Estimated by a model fitted to DFT

Pnna bismuth niobate (010) deposited on P4/mbm potassium tetrafluoroaluminate (102) by surrogate r2SCAN+rVV10 => work of separation 0.49 J/m^2